Estimated by a model fitted to DFT

Task: estimate the ML-estimated r2SCAN meta-GGA result for migration of the S(Ta)–Va(Ta) pair in bcc Ta [Im-3m, No. 229].
Answer: migration barrier 1.18 eV

Task: estimate the ML-estimated r2SCAN meta-GGA result for interstitial P diffusion in 3C-SiC [F-43m, No. 216] (+2 charge state).
Answer: migration barrier 2.18 eV

Q: What does ML-predicted r2SCAN meta-GGA give for Co migration by the interstitial mechanism in TiO2 [P42/mnm] (rutile, charge +1)?
A: The migration barrier is 0.74 eV.

Task: estimate the estimated r2SCAN meta-GGA result for interstitial Ta diffusion in zincblende GaP [F-43m, No. 216] (+5 charge state).
Answer: migration barrier 2.62 eV

Task: estimate the surrogate r2SCAN meta-GGA result for interstitial La diffusion in zincblende AlAs [F-43m, No. 216] (+1 charge state).
Answer: migration barrier 1.58 eV

Task: estimate the estimated r2SCAN meta-GGA result for interstitial Co diffusion in monoclinic ZrO2 [P21/c, No. 14] (+3 charge state).
Answer: migration barrier 3.44 eV

Q: What does surrogate r2SCAN meta-GGA give for interstitial Sb diffusion in α-quartz SiO2 [P3221, No. 154] (+1 charge state)?
A: The migration barrier is 0.58 eV.

Task: estimate the ML-HSE06 hybrid DFT result for interstitial P diffusion in tetragonal TiSrO3 [I4/mcm, No. 140] (+3 charge state).
Answer: migration barrier 1.74 eV

Q: What does surrogate r2SCAN meta-GGA give for interstitial vanadium diffusion in diamond-cubic C [Fd-3m, No. 227] (+2 charge state)?
A: The migration barrier is 2.2 eV.